Estimates, from a fitted model

ML-estimated highest optical phonon frequency [cm⁻¹]
FeReH9 2200
NaK2GdCl6 270
Sr3Rb4F10 320
ScTaO4 (scandium tantalate) 850
Zn10KAs7 240
CaRu0.6Rh0.4O3 700
CuFeMo3O8 790
Ba2CsIO6 710
BeO3Si 1100
AlS (aluminum monosulfide) 480
RbGeClO (I4/mcm) 690
Cr1.94Fe0.06ReO6 810
IrRb2Br6 230
MoCu3P8O19 1200
Sr2Fe0.97Te0.8455Ru0.0445O6 770
GeN4Sn2 830
Al2YbGe3 330
NiYS3 370
InAg3Sb2 160
AlP2 480
V4Sr3Te2O17 960
Nb2Ho4O9 710
Fe6MgTa2Ca6O21 760
CrY2PO8 1000
MoCl6 460
Fe2SnCa 280
Rh0.05Ru0.95S1.97 460
Bi2BaO4 640
Br0.85Cl0.15 380
Sc2Fe6H6O15 1800
MgGaAlSe4 370
V2TmCs3O8 930